formula & functional & remark & E$_{v}$(film) - E$_{v}$(substrate) [eV] \\
\hline
cubic perovskite SrMnO$_{3}$(110) on top of hexagonal MoTe$_{2}$(0001) & ML-r2SCAN+rVV10 with HSE06 band edges & - & -1.4 \\
F-43m AlAs(110) on Cm InGa3N4(010) [wurtzite (11-20)] & ML-r2SCAN+rVV10 with HSE06 band edges & - & 0.8 \\
orthorhombic CuSbS$_{2}$(100) on top of cubic PbTe(100) & ML-r2SCAN+rVV10 with HSE06 band edges & - & -0.3 \\
tetragonal LaOBr(001) on top of rhombohedral Sr$_{2}$NBr(0001), lattice match 2 & ML-r2SCAN+rVV10 with HSE06 band edges & - & -1.9 \\
cubic RbCl(100) on top of monoclinic Y$_{2}$SiO$_{5}$(10$\bar{1}$) & ML-r2SCAN+rVV10 with HSE06 band edges & - & -0.4 \\
rhombohedral CdCN$_{2}$(01$\bar{1}$2) on top of hexagonal CaP(10$\bar{1}$0) & ML-r2SCAN+rVV10 with HSE06 band edges & - & -1.8 \\
orthorhombic Sr$_{3}$Sn$_{2}$O$_{7}$(100) on top of cubic NaCl(100) & ML-r2SCAN+rVV10 with HSE06 band edges & - & 1.0 \\
trirutile-type MgTa$_{2}$O$_{6}$(100) on top of trigonal AgScSe$_{2}$(10$\bar{1}$2) & ML-r2SCAN+rVV10 with HSE06 band edges & - & -3.4 \\
cubic Li$_{2}$Se(110) on top of cubic Cu$_{3}$TaSe$_{4}$(100) & ML-r2SCAN+rVV10 with HSE06 band edges & - & -0.2 \\
monoclinic Bi$_{2}$In$_{4}$S$_{9}$(001) on top of monoclinic In$_{2}$Ge$_{2}$O$_{7}$(110) & ML-r2SCAN+rVV10 with HSE06 band edges & - & 2.3 \\
orthorhombic perovskite BaTiO$_{3}$(100) on top of matlockite-type CaHBr(001) & ML-r2SCAN+rVV10 with HSE06 band edges & - & 0.8 \\
cubic BP(100) on top of trigonal SrMg$_{2}$Bi$_{2}$(0001) & ML-r2SCAN+rVV10 with HSE06 band edges & - & -0.6 \\
P4/nmm Ba2OTe(001) on I-42d CuGaSe2(110) & ML-r2SCAN+rVV10 with HSE06 band edges & - & -0.1 \\
cubic VFeSb(110) on top of orthorhombic Sr$_{2}$Nb$_{2}$O$_{7}$(010) & ML-r2SCAN+rVV10 with HSE06 band edges & - & 3.3 \\
monoclinic As$_{2}$Te$_{3}$(201) on top of tetragonal BiOCl(001) & ML-r2SCAN+rVV10 with HSE06 band edges & - & 3.2 \\
tetragonal GeO$_{2}$(100) on top of cubic K$_{2}$Pt(110) & ML-r2SCAN+rVV10 with HSE06 band edges & - & -2.6 \\
rhombohedral RbLaO$_{2}$(10$\bar{1}$4) on top of trigonal CaCd$_{2}$P$_{2}$(0001) & ML-r2SCAN+rVV10 with HSE06 band edges & - & -2.3 \\
cubic PbSe(110) on top of chalcopyrite AgAlTe$_{2}$(101) & ML-r2SCAN+rVV10 with HSE06 band edges & - & 0.2 \\
P21/m ZrSe3(001) on R-3m Bi2Te2S(0001) & ML-r2SCAN+rVV10 with HSE06 band edges & - & -0.4 \\
Pm-3m LaAlO3(110) on Pa-3 MgTe2(110) & ML-r2SCAN+rVV10 with HSE06 band edges & - & -2.7 \\
rhombohedral RbTbSe$_{2}$(10$\bar{1}$4) on top of orthorhombic NdRhO$_{3}$(100) & ML-r2SCAN+rVV10 with HSE06 band edges & 4f levels left out & 0.3 \\
trigonal CaSb$_{2}$O$_{6}$(10$\bar{1}$2) on top of monoclinic Ba$_{2}$TiO$_{4}$(001) & ML-r2SCAN+rVV10 with HSE06 band edges & - & -1.4 \\
cubic InP(110) on top of tetragonal LaOBr(001) & ML-r2SCAN+rVV10 with HSE06 band edges & - & 2.3 \\
cubic GaP(110) on top of tetragonal FeF$_{2}$(001) & ML-r2SCAN+rVV10 with HSE06 band edges & - & 0.6 \\